According to ML-r2SCAN meta-GGA, WCo3Al2 (space group P4/mmm) has an incompressibility K of 185 GPa. According to ML-r2SCAN meta-GGA, Ba3TiSiN4 (space group Pnna) has an incompressibility K of 67 GPa.